Rough figures, taken from calculations and perturbed at random

Task: estimate the approximate HSE06 result for Al on the Hf sublattice paired with S substituting for O at nearest-neighbour distance in monoclinic HfO2 (remark: a level of Al_Hf–S_O may be missing).
Answer: E_B (neutral) 2.37 eV

Task: estimate the approximate HSE06 result for Hf at an In site paired with Zn substituting for Ga in crystalline InGaZnO4, with Ga and Zn ordered in rows.
Answer: energy of the +1/0 transition above the valence band top 0.29 eV